Predictions of a model fitted to DFT for materials that may not exist

We ran ML-r2SCAN+rVV10 with HSE06 band edges on a film of Ru(0001) on MgCO3(10−14) and found that its Schottky barrier Φ_n is 2.67 eV.

When Ni on Sb's site in TaRuSb in F-43m is calculated with ML-HSE (remark: further charges may be stable), the (+1/0) thermodynamic transition level above the valence band edge is 0.27 eV.

We ran ML-r2SCAN+U+rVV10 on Mn2TlRbBr6 in C2/c and found that its average electron effective mass is 2.8 m0.

We ran ML-r2SCAN+rVV10 on Td-MoTe2/1L-SnSe and found that its unrelaxed work of adhesion is 0.36 J/m^2.

When the BaSnO3/BaxSr1−xTiO3 (x = 0.5) interface grown on Sr0.5Pb0.5Zr0.5Ti0.5O3(001) is calculated with an ML model of a dielectric-dependent hybrid + SOC (remark: this method failed a lab check), the conduction band offset ΔE_c (positive if lower in BaSnO3) is 0.61 eV.

When the Cu3Ru3Sc4(2-1-11) surface in P-31m is calculated with ML-r²SCAN, the work function Φ is 3.87 eV.

We ran ML-r²SCAN on K-doped W at 800 K and found that its free energy of solute segregation to grain boundaries is -2.69 eV.

When amorphous Si58Al23Zr11B8 oxynitride with 45% N is calculated with ML-r²SCAN (remark: a learned potential made the glass), the static dielectric constant ε_0 is 8.4.

We ran ML-r²SCAN on the Ta4Bi5AgO18(1 1 0) surface in Pmc21 and found that its surface energy σ is 0.97 J/m^2.

We ran an ML model of a dielectric-dependent hybrid + SOC on the BaZrxSn1−xO3 (x = 0.75)/PbSnO3 interface grown on PbSnO3(001) (remark: this method failed a lab check) and found that its valence band offset ΔE_v (positive if lower in PbSnO3) is -1.00 eV.

When Fe3GaP4O16 in P21 is calculated with ML-r2SCAN+rVV10, the predicted E_g is 1.95 eV.

We ran ML-r²SCAN on Hf3RhCa in I4mm and found that its G-modulus is 35.5 GPa.

When the (210) surface of Ba5Te4 in I4/m is calculated with ML-r²SCAN, the surface energy σ is 0.32 J/m^2.

When F on Te's site in Ag2Al2TeSe3 in C2 (in the growth that favours it most) is calculated with ML-r2SCAN+rVV10 with HSE06 band edges (remark: further charges may be stable), the energy of defect formation with the Fermi level at the gap centre is 1.94 eV.

We ran ML-r2SCAN+rVV10 on N7Te in R-3m and found that its bulk modulus K is 16.1 GPa.

When the β-Al0.5In0.25Ga1.25O3/β-(AlxGa1−x)2O3 (x = 0.75) interface grown on β-Al0.25Ga1.75O3(−201) is calculated with an ML model of a dielectric-dependent hybrid + SOC (remark: this method failed a lab check), the conduction band offset ΔE_c (positive if lower in β-Al0.5In0.25Ga1.25O3) is 0.96 eV.